Estimates, from a fitted model

For each compound: ML-estimated formation enthalpy per atom [eV/atom]; ML-estimated thermal conductivity [W/(m K)]
intermetallic YAu$_{3}$, -0.66 37.2
lutetium hafnate, -3.80 1.78
Cs3Na(WO4)2, -2.34 1.03
orthorhombic intermetallic CaAl$_{3}$ (space group No. 62), -0.27 45.7
intermetallic Y$_{7}$Pd$_{3}$, -0.62 1.12
MoSeO$_{5}$, -1.46 2.21
intermetallic VZnNi$_{3}$, -0.19 15.3
rhombohedral intermetallic Ta$_{4}$Cr (space group No. 166), 0.00 23.9
Mn$_{3}$Al$_{2}$(SiTe$_{4}$)$_{3}$, -0.42 1.13
HfSeTe, -1.21 2.97
Cs$_{2}$Ta$_{4}$O$_{11}$ (cesium tantalum oxide), -2.97 2.03
cubic dizirconium carbide (space group No. 227), -0.81 32.7
intermetallic Ga$_{2}$MgPd, -0.53 39.4
CsI0.4F0.6, -2.43 0.70
Li$_{4}$SF$_{2}$, -2.43 4.36
Ba3ZnF8, -3.79 1.64
Tl$_{2}$Nb$_{4}$O$_{11}$ (thallium niobium oxide), -2.50 1.53
intermetallic Zr$_{2}$Ti$_{5}$, -0.03 16.6
Li$_{3}$InF$_{6}$ (lithium indium fluoride), -3.03 2.77
PtAu2, 0.02 186
Na$_{2}$SeO$_{3.4}$S$_{0.6}$, -1.67 1.30
MnFe$_{2}$N$_{3}$ (manganese iron nitride), -0.32 23.3
Sr$_{5}$GeTeO$_{6}$, -2.76 1.55
CsCu2H5, -0.01 1.44
yttrium difluoride, -3.74 10.0
RbCoCr4O8, -2.22 3.84
Na$_{2}$SeS$_{4}$, -0.61 1.15
orthorhombic Ge$_{2}$S$_{3}$ (space group No. 62), -0.43 2.95
Ba$_{6}$NdMn$_{3}$F$_{21}$ (barium neodymium manganese fluoride), -3.84 1.39
NaK2GdCl6, -2.41 1.12
intermetallic LaAlPt, -1.06 9.4
Zn$_{3}$Sc$_{2}$F$_{12}$ (zinc scandium fluoride), -3.37 3.13